A fitted model's guesses for known or invented materials (not calculations):

## Cu(111) on TiO2(001) (brookite structure)
ML-r2SCAN+rVV10 results
remark: this method failed a lab check
work of separation W_sep: 0.97 J/m2

## Mo(110) on top of ZrN(001) (rock salt structure)
ML-r2SCAN+rVV10 results
remark: this method failed a lab check
work of separation W_sep: 3.23 J/m2

## Ir(001) on top of MoN-terminated MoN(11−20) (δ-MoN structure)
ML-r2SCAN+rVV10 results
remark: this method failed a lab check
work of separation W_sep: 4.68 J/m2

## Ru(0001) on top of MoSi2(101) (molybdenum disilicide structure)
ML-r2SCAN+rVV10 results
remark: this method failed a lab check
work of separation W_sep: 4.70 J/m2

## Pt3Sn(111) on top of Pd2Si(11−21) (Fe2P structure)
ML-r2SCAN+rVV10 results
remark: this method failed a lab check
work of separation W_sep: 3.02 J/m2

## Ta(110) on top of Ti-terminated CaTiO3(010) (orthorhombic perovskite structure)
ML-r2SCAN+rVV10 results
remark: this method failed a lab check
work of separation W_sep: 2.58 J/m2

## Ta(110) on MgGa2O4(001) (spinel structure)
ML-r2SCAN+rVV10 results
remark: this method failed a lab check
work of separation W_sep: 1.64 J/m2

## Pd(111) on top of V2C(111) (ζ-Fe2N structure)
ML-r2SCAN+rVV10 results
remark: this method failed a lab check
work of separation W_sep: 4.08 J/m2

## Ce(111) on top of MoB(110) (α-MoB structure)
ML-r2SCAN+rVV10 results
remark: this method failed a lab check
work of separation W_sep: 3.49 J/m2

## Ga(010) on top of B-terminated YB2(0001) (aluminium diboride structure)
ML-r2SCAN+rVV10 results
remark: this method failed a lab check
work of separation W_sep: 3.26 J/m2

## Ti(0001) on PdCoO2(01−12) (delafossite structure)
ML-r2SCAN+rVV10 results
remark: this method failed a lab check
work of separation W_sep: 5.10 J/m2

## Au(001) on top of Ca-terminated CaTiO3(010) (orthorhombic perovskite structure)
ML-r2SCAN+rVV10 results
remark: this method failed a lab check
work of separation W_sep: 0.85 J/m2

## Au(001) on top of V-terminated V2AlC(0001) (211 MAX structure)
ML-r2SCAN+rVV10 results
remark: this method failed a lab check
work of separation W_sep: 4.33 J/m2

## Rh(111) on top of Pt-terminated PtCoO2(0001) (delafossite structure)
ML-r2SCAN+rVV10 results
remark: this method failed a lab check
work of separation W_sep: 5.63 J/m2

## Ag(111) on top of MgAl2O4(001) (spinel structure)
ML-r2SCAN+rVV10 results
remark: this method failed a lab check
work of separation W_sep: 0.63 J/m2

## Ag(001) on YSi(111) (CrB structure)
ML-r2SCAN+rVV10 results
remark: this method failed a lab check
work of separation W_sep: 1.89 J/m2

## Cd(0001) on top of Al2SiO5(001) (andalusite structure)
ML-r2SCAN+rVV10 results
remark: this method failed a lab check
work of separation W_sep: 0.59 J/m2

## RuAl(110) on top of CaTiO3(001) (orthorhombic perovskite structure)
ML-r2SCAN+rVV10 results
remark: this method failed a lab check
work of separation W_sep: 1.37 J/m2

## Y(0001) on top of TiO2(101) (rutile structure)
ML-r2SCAN+rVV10 results
remark: this method failed a lab check
work of separation W_sep: 3.19 J/m2

## Os(0001) on top of TaB(111) (CrB structure)
ML-r2SCAN+rVV10 results
remark: this method failed a lab check
work of separation W_sep: 5.47 J/m2

## Al(111) on top of OsO2(110) (rutile structure)
ML-r2SCAN+rVV10 results
remark: this method failed a lab check
work of separation W_sep: 3.28 J/m2

## Zn(0001) on Al2O3(11−20) (corundum structure)
ML-r2SCAN+rVV10 results
remark: this method failed a lab check
work of separation W_sep: 0.62 J/m2

## TiAl(101) on top of InTaO4(010) (wolframite structure)
ML-r2SCAN+rVV10 results
remark: this method failed a lab check
work of separation W_sep: 2.40 J/m2

## Ca(111) on top of NiSi2(110) (fluorite structure)
ML-r2SCAN+rVV10 results
remark: this method failed a lab check
work of separation W_sep: 2.35 J/m2